Machine-learning estimates, not calculations

formula  space group  system  method  result
HfO2  Pca21  F on O's site next to interstitial Cr  ML-HSE  binding energy of the complex (positive means attraction) for F<sub>O</sub> (q = +1) + Cr<sub>i</sub> (q = +3) ⇌ (F<sub>O</sub>-Cr<sub>i</sub>) (q = +4) -0.49 eV
indium phosphide (InP)  -  (Se<sub>P</sub>–C<sub>i</sub>) defect complex  ML-predicted HSE  binding energy of the complex (positive means attraction) for neutral pair from neutral constituents 0.68 eV
4H-silicon carbide  -  (Pt<sub>Si</sub>–C<sub>i</sub>) defect complex  surrogate HSE  binding energy of the complex (positive means attraction) for Pt<sub>Si</sub> (q = -1) + C<sub>i</sub> (q = 0) ⇌ (Pt<sub>Si</sub>-C<sub>i</sub>) (q = -1) 2.27 eV
silicon (Si)  -  (Au<sub>Si</sub>–Sn<sub>Si</sub>) defect complex  ML-estimated HSE  binding energy of the complex (positive means attraction) for neutral pair from neutral constituents 0.22 eV
magnesium oxide (MgO)  -  (Cd<sub>Mg</sub>–Na<sub>i</sub>) defect complex  ML-estimated HSE  binding energy of the complex (positive means attraction) for Cd<sub>Mg</sub> (q = -1) + Na<sub>i</sub> (q = +1) ⇌ (Cd<sub>Mg</sub>-Na<sub>i</sub>) (q = 0) 0.66 eV
bixbyite yttrium oxide  -  (Mg<sub>Y</sub>–Fe<sub>i</sub>) defect complex  ML-HSE  binding energy of the complex (positive means attraction) for Mg<sub>Y</sub> (q = -1) + Fe<sub>i</sub> (q = 0) ⇌ (Mg<sub>Y</sub>-Fe<sub>i</sub>) (q = -1) 0.35 eV
monoclinic gallium oxide  -  (Cd<sub>Ga</sub>–Mg<sub>Ga</sub>) defect complex  ML-predicted HSE  binding energy of the complex (positive means attraction) for Cd<sub>Ga</sub> (q = 0) + Mg<sub>Ga</sub> (q = 0) ⇌ (Cd<sub>Ga</sub>-Mg<sub>Ga</sub>) (q = 0) 0.41 eV
germanium (Ge)  -  (Zn<sub>Ge</sub>–O<sub>i</sub>) defect complex  surrogate HSE  binding energy of the complex (positive means attraction) for E<sub>F</sub> at the VBM 0.21 eV
cubic boron arsenide  F-43m  (As<sub>B</sub>–V<sub>B</sub>) defect complex  ML-estimated HSE  binding energy of the complex (positive means attraction) for As<sub>B</sub> (q = +2) + V<sub>B</sub> (q = -1) ⇌ (As<sub>B</sub>-V<sub>B</sub>) (q = +1) 1.64 eV
monoclinic zirconia  -  (Ti<sub>Zr</sub>–N<sub>i</sub>) defect complex  ML-HSE  binding energy of the complex (positive means attraction) for neutral pair from neutral constituents 0.35 eV
gallium nitride (GaN)  -  (As<sub>N</sub>–Hf<sub>Ga</sub>) defect complex  estimated HSE  binding energy of the complex (positive means attraction) for As<sub>N</sub> (q = +1) + Hf<sub>Ga</sub> (q = +1) ⇌ (As<sub>N</sub>-Hf<sub>Ga</sub>) (q = +2) -0.53 eV
wurtzite ZnO  P63mc  Na on Zn's site next to interstitial Ni  ML-HSE  binding energy of the complex (positive means attraction) for Na<sub>Zn</sub> (q = -1) + Ni<sub>i</sub> (q = +1) ⇌ (Na<sub>Zn</sub>-Ni<sub>i</sub>) (q = 0) 0.88 eV
β-Si3N4  P63/m  Ga on N's site next to Li on Si's site  ML-HSE  binding energy of the complex (positive means attraction) for Ga<sub>N</sub> (q = 0) + Li<sub>Si</sub> (q = -1) ⇌ (Ga<sub>N</sub>-Li<sub>Si</sub>) (q = -1) 4.62 eV
aluminum nitride (AlN)  -  (Sb<sub>Al</sub>–Cr<sub>i</sub>) defect complex  estimated HSE  binding energy of the complex (positive means attraction) for Sb<sub>Al</sub> (q = 0) + Cr<sub>i</sub> (q = +1) ⇌ (Sb<sub>Al</sub>-Cr<sub>i</sub>) (q = +1) 0.91 eV
molybdenite (molybdenum disulfide)  P6<sub>3</sub>/mmc  (Hf<sub>Mo</sub>–Si<sub>Mo</sub>) defect complex  estimated HSE  binding energy of the complex (positive means attraction) for Hf<sub>Mo</sub> (q = -2) + Si<sub>Mo</sub> (q = -1) ⇌ (Hf<sub>Mo</sub>-Si<sub>Mo</sub>) (q = -3) -0.43 eV
zincblende Si<sub>0.5</sub>Ge<sub>0.5</sub>  -  (Sc<sub>Ge</sub>–Co<sub>i</sub>) defect complex, alloy in an ordered configuration  ML-predicted HSE  binding energy of the complex (positive means attraction) for E<sub>F</sub> at midgap 0.69 eV